Compound, Method, Remark, Electron barrier [eV]
AlN (0001) covered by Er2Pt, ML-r2SCAN with HSE06 band edges, this method failed a lab check; 4f levels left out, 2.64
CdSe (10-10) covered by Mg2Cu, ML-r2SCAN with HSE06 band edges, this method failed a lab check, -0.31